Output of a DFT surrogate for known or invented materials.

- Ti2NiZn3 in P6/mmm, hexagonal: ML-r²SCAN interband ε2 (1 eV) 36.9